Approximate values: calculated results with some random noise added.

Within approximate r²SCAN, the pair binding energy (positive if bound) for (N$_\text{O}$-V$_\text{O}$)$^{3-}$ from N$_\text{O}^{-}$ + V$_\text{O}^{2-}$ for the N$_\text{O}$–V$_\text{O}$ pair in o-HfO$_2$ (Pca2$_1$, no. 29) (remark: a level of N_O–v_O may be missing) comes to about 0.01 eV.
Using approximate HSE06 + SOC, we find that the shift in the Schottky barrier for electrons for P substituting for Si in plane 4 (site 7, 4 Si neighbors) at the a-Ti$_{0.50}$Si$_{0.50}$/Si interface, wide sample 5 is -0.53 eV.
Approximate r2SCAN+rVV10 with HSE06 band edges | 1L-MoTeS/1L-MoS$_2$ (remark: this method failed a lab check: barrier for holes) | valence band offset ΔE$_v$ (positive if lower in MoTeS) | 0.4 eV
Approximate r²SCAN | vacancy-mediated S diffusion on the O sublattice in θ-Al$_2$O$_3$ (C2/m, no. 12, +2 charge state) | activation barrier for migration along the (1 0 0) plane (upper bound) | 3.63 eV
Note on the GaAs$_{1-x}$Sb$_x$ (x = 0.8125)/GaAs$_{1-x}$Sb$_x$ (x = 0.5625) heterojunction, coherently strained to (001)-oriented InP: valence band offset ΔE$_v$ (positive if lower in GaAs$_{0.4375}$Sb$_{0.5625}$) with approximate HSE06 + SOC is 0.36 eV.
Entry for Sn on Si's site next to interstitial Na in alpha-quartz SiO2 (P3221) (remark: the host may rearrange around Sn_Si–Na_i(-1); the host may rearrange around Na_i(-1)): approximate HSE06 pair binding energy (positive if bound) for Fermi energy at the conduction band edge = about 2.40 eV.
The transition level ε(4-/2-) measured from the VBM obtained with approximate PBE0 for the Mg$_\text{Hf}$–Sr$_\text{Hf}$ pair in monoclinic HfO$_2$ (P2$_1$/c, no. 14) (remark: the host may rearrange around Mg_Hf–Sr_Hf(-2); Mg_Hf–Sr_Hf(-4) may not be converged) is about 2.9 eV.
Turning to C on Si's site next to O on C's site in 3C-SiC (F-43m), the approximate HSE06 pair binding energy (positive if bound) for neutral pair from neutral constituents amounts to about 1.65 eV.
For the metastable transition level ε(3-/2-) measured from the VBM for the Ba$_\text{Hf}$–Ca$_\text{Hf}$ pair in monoclinic HfO$_2$ (P2$_1$/c, no. 14) (remark: the host may rearrange around Ba_Hf–Ca_Hf(-2)), the approximate PBE0 value is 2.1 eV.
For the migration barrier within the (0 0 1) plane for vacancy-mediated Ge diffusion on the Al sublattice in AlN (-2 charge state), the approximate r²SCAN value is about 2.85 eV.
In approximate HSE06 + SOC, the conduction band offset ΔE$_c$ (positive if lower in CdS$_{0.75}$Se$_{0.25}$) associated with the CdS$_{1-x}$Se$_x$ (x = 0.25)/InAs$_{1-x}$P$_x$ (x = 0.9375) heterojunction, coherently strained to (110)-oriented InP (remark: this method failed a lab check: barrier for electrons) is about 0.14 eV.
